A fitted model's guesses for possibly hypothetical materials

## Na5EuTaP4 (Cc)
ML-HSE06+D3 results
estimated band gap Eg: 1.47 eV

## rhombohedral B6As(01-12) on tetragonal ZnAl2Te4(100)
ML-r²SCAN+rVV10 with HSE06 band edges results
valence band discontinuity ΔEv (positive if higher in B6As): -1.19 eV

## SrScNb6SnO8 (Pm)
ML-HSE06 results
estimated band gap Eg: 0.00 eV

## La4Ir7Si6 (Im-3m)
ML-PBEsol+SOC results
electrical resistivity at 300 K: 75 μΩ cm

## Ba3Ta/ZrO2
ML-r2SCAN results
remark: a learned potential made the glass
ideal work of separation with unrelaxed surfaces: 2.97 J m-2

## interface between MoSi2 and AlGaN2(0001)
ML-r²SCAN with HSE06 band edges results
remark: this method failed a lab check
Ec − EF at the interface: 1.98 eV

## Pd8ZnCd2(101) (P4/mmm)
ML-r2SCAN results
surface energy per unit area: 1.44 J m-2

## NaNi2Sn6PtAu2 (Im-3)
ML-r²SCAN+rVV10 results
formation energy per atom: -0.23 eV atom⁻¹